Estimates for ideal, clean interfaces

iron(100) (Im-3m) on Pd20Te7(11-20) (R-3) by ML-estimated r2SCAN+rVV10 -> work of separation W_sep 2.95 J/m2